Formula  Symmetry  Method  Result
CsK2Cu3P2  R-3m, No. 166  ML-r2SCAN meta-GGA  high-frequency dielectric constant ε∞ (r2SCAN) 6.57
Mg4Pd2Ag (01-15) surface  R-3m, No. 166  ML-r2SCAN meta-GGA  surface energy per unit area 1.01 J/m²